Please note that all values here are machine-learned estimates of the indicated method's results, not actual calculations or measurements. Some random noise has been added.

What does ML-estimated HSE06 hybrid DFT give for the E_bind (positive = bound) for neutral pair from neutral constituents of a Ba-for-Ge substitution neighboring a vacancy on the Ge sublattice in zinc blende Si0.5Ge0.5 (alloy with ordered site occupancy)? 3.0 eV.
We report the ML-estimated HSE06 hybrid DFT binding energy (positive if they attract) (between neutral defects) for Ag_i–Ru_i in diamond-cubic germanium (Fd-3m) as 0.86 eV.
Using ML-estimated HSE06 hybrid DFT, we find that the binding energy of the complex (neutral defects, positive means attraction) for a tantalum interstitial defect complexed with a vanadium interstitial defect in silicon-I is 0.8 eV.
System: a pair made of an interstitial chromium atom and a substitutional indium dopant in silicon-I; functional: ML-estimated HSE06 hybrid DFT; complex binding energy for neutral defects (positive = bound): 1.3 eV.
For reference, the ML-estimated HSE06 hybrid DFT cluster binding energy (isolated neutral vacancy and dopants minus the neutral cluster) for a vacant site bordered by one N and two Se in substitutional positions in Si is about 7.6 eV.
In the case of a Mn-for-Si substitution neighboring a Cr-for-Si substitution in zincblende Si0.5Ge0.5 (an ordered alloy), the E_b for neutral pair from neutral constituents (> 0 is attractive) from ML-estimated HSE06 hybrid DFT is 0.5 eV.
The ML-estimated HSE06 hybrid DFT interstitial-to-cluster binding energy for the complex formed when the W_i defect joins the Bi3V cluster in Ge (germanium) (remark: all defects neutral) is 1.57 eV.
ML-estimated HSE06 hybrid DFT predicts the incremental binding energy (separate cluster and interstitial minus the combined complex, all neutral) for Fe at an interstitial site trapped by the B3V complex in Si-I to be about 3.1 eV.
For the total binding energy (energy released on assembling the neutral cluster from isolated neutral defects) of a vacancy whose nearest neighbours include one Se and one C in diamond-cubic Ge (Fd-3m), ML-estimated HSE06 hybrid DFT yields about 2.2 eV.
In ML-estimated HSE06 hybrid DFT, the neutral-interstitial binding energy associated with a vacancy decorated with four C on adjacent substitutional sites in diamond-cubic Ge (Fd-3m) with vanadium at an interstitial site attached is about 4.4 eV.
With exchange and correlation described by ML-estimated HSE06 hybrid DFT, the association energy (positive means attraction) for neutral defects for the Au_i-Ta_i complex in elemental silicon-I is about 0.91 eV.
At the ML-estimated HSE06 hybrid DFT level, the E$_{bind}$ (> 0 is attractive) for neutral pair from neutral constituents for a defect pair of a F substitutional on Ge and a Mg substitutional on Ge in zinc-blende Si$_{0.5}$Ge$_{0.5}$ (alloy in an ordered configuration) is about 2.4 eV.
As for the Ta_i defect added to a vacancy with four P on neighbouring lattice sites in germanium, the neutral-interstitial binding energy with ML-estimated HSE06 hybrid DFT comes out at 3.0 eV.
